Estimates, from a fitted model

For each compound: ML-estimated bandgap [electronvolts]; ML-estimated volume per atom [Å³]; ML-estimated formation enthalpy [eV per atom]
ZrS0.1Se1.9 = 1.11 24.9 -1.52
SrSbClO2 = 3.60 19.06 -2.32
Mn3V2O7.9S0.1 = 2.07 12.10 -2.28
Gd8Er2Pd2Se9O26 = 2.53 15.60 -2.37
In0.99Ga0.01Sb = 0.20 34.1 -0.15
Li2MnCl4 = 5.18 20.4 -1.89
AlZnInTe4 = 1.82 31.6 -0.54
Ba3Al0.85Au0.15S4Cl = 3.34 27.6 -2.24
CaSrSiS4 = 3.91 23.7 -1.81
Rb5Na6(BO2)11 = 5.63 13.13 -2.52
In0.03Ga0.97N = 3.14 11.62 -0.70
SrCdGeS3.75Se0.25 = 3.08 24.5 -1.15
Rb2Y2Ti3Te10 = 0.09 32.5 -1.15
K2FeICl8 = 1.95 28.5 -1.23
Cs2Hg3Te4 = 1.82 37.4 -0.61
CdGa1.9Al0.1Se4 = 2.47 25.4 -0.76